Task: estimate the ML-r²SCAN+U result for FeTlFr2F6 (No. 225).
Answer: effective mass of electrons 21 m_0

Task: estimate the ML-DFT (r2SCAN) result for B2O3-SiO2-HfO2 glass (30.7 mol% B2O3 and 27.5 mol% HfO2, balance SiO2) (remark: a learned potential made the glass).
Answer: low-frequency dielectric constant 5.8

Task: estimate the ML-DFT (r2SCAN) result for a (11-1)-oriented Li2SiSe3 surface (No. 6) (from the bulk band edges).
Answer: VBM depth below vacuum 5.8 eV

Q: What does ML-r²SCAN+rVV10 with HSE06 band edges give for the cubic silicon(110)/hexagonal magnesium boron nitride (10-12) interface?
A: The valence band offset (Si relative to Mg3BN3) is 1.3 eV.

Q: What does ML-PBEsol + spin-orbit coupling give for Ni2YBaP2 (No. 164)?
A: The intrinsic resistivity at 300 K is 25 μΩ·cm.

Task: estimate the ML-HSE06 + spin-orbit coupling result for a germanium/Ga0.625Al0.375As heterostructure, strained to AlAs0.1875P0.8125 (001) (remark: this method failed a lab check).
Answer: valence band offset (Ge relative to Al0.375Ga0.625As) 0.9 eV

Q: What does ML-DFT (r2SCAN) give for a (010)-oriented GaCu2LaSr2O7 surface (No. 46)?
A: The E_surf is 1.1 J/m2.

Q: What does ML-r²SCAN+rVV10 give for the (010) surface plane of lithium indium ditelluride (LiInTe2) (No. 26)?
A: The VBM depth below vacuum is 5.5 eV.

Q: What does ML-r²SCAN with HSE06 band edges give for a Br substitutional on S in Cu2La2O2TeS (No. 99) (under the most favorable growth conditions for the defect) (remark: further charges may be stable)?
A: The formation energy ΔE_f with the Fermi level at the center of the bandgap is 1.6 eV.

Q: What does ML-r²SCAN+rVV10 give for SnSr3SeS3 (No. 31) (remark: without LO-TO splitting)?
A: The ω_max(Γ) is 251 1/cm.

Q: What does ML-r²SCAN with HSE06 band edges give for Y5Si3/InAlAs2(001) (remark: this method failed a lab check)?
A: The E_c − E_F at the interface is 0.2 eV.

Q: What does ML-DFT (r2SCAN) give for a neutral Na vacancy in SnCeNa (No. 62) (Na-rich)?
A: The defect formation enthalpy ΔH_f is 0.9 eV.